Estimates for ideal, clean interfaces

{"formula": "AlB2-type YSi₂(10-11)/AuBr(001) stack", "xc": "surrogate r2SCAN+rVV10", "remark": "this method failed a lab check: work of separation", "work of separation W_sep [J/m²]": 0.3}
{"formula": "Cu₆Sn₅(001)/TlCl(110) stack", "xc": "surrogate r2SCAN+rVV10", "remark": "this method failed a lab check: work of separation", "work of separation W_sep [J/m²]": 0.7}
{"formula": "PdCu₃(100)/Sr₃BiN(100) stack", "xc": "surrogate r2SCAN+rVV10", "remark": "this method failed a lab check: work of separation", "work of separation W_sep [J/m²]": 1.4}
{"formula": "Rh(111) in contact with fluorite-structured ThO₂(110)", "xc": "surrogate r2SCAN+rVV10", "remark": "this method failed a lab check: a work of adhesion's change between two substrates", "work of separation W_sep [J/m²]": 1.4}
{"formula": "Li₂PdO₂(001)/InS(101) stack", "xc": "surrogate r2SCAN+rVV10", "work of separation W_sep [J/m²]": 0.5}
{"formula": "Fd-3m LuIr2(111) on C2/c Al2Ge2O7(110)", "xc": "surrogate r2SCAN+rVV10", "remark": "this method failed a lab check: work of separation", "work of separation W_sep [J/m²]": 3}
{"formula": "PdCoO₂(01-15)/Rb₂TeCl₆(100) stack", "xc": "surrogate r2SCAN+rVV10", "remark": "this method failed a lab check: work of separation", "work of separation W_sep [J/m²]": 0.6}
{"formula": "Tc(0001)/cubic C(100) stack", "xc": "surrogate r2SCAN+rVV10", "remark": "this method failed a lab check: work of separation", "work of separation W_sep [J/m²]": 5.4}
{"formula": "hexagonal MoS₂(0001)/BeSiN₂(100) stack", "xc": "surrogate r2SCAN+rVV10", "work of separation W_sep [J/m²]": 0.4}
{"formula": "BaMoO₃(100)/ScPd₃(110) stack", "xc": "surrogate r2SCAN+rVV10", "work of separation W_sep [J/m²]": 2.4}
{"formula": "Rb₃AuO(100)/SnO(001) stack", "xc": "surrogate r2SCAN+rVV10", "work of separation W_sep [J/m²]": 0.5}
{"formula": "YSF(10-10)/LaSF(101) stack", "xc": "surrogate r2SCAN+rVV10", "work of separation W_sep [J/m²]": 0.7}